Calculated results with some random noise added

diamond cubic silicon, As-vacancy complex by approximate HSE06 → binding energy of the complex (As_Si^+ + V_Si^0 -> (As_Si–V_Si)^+, energy released on pairing) 0.81 eV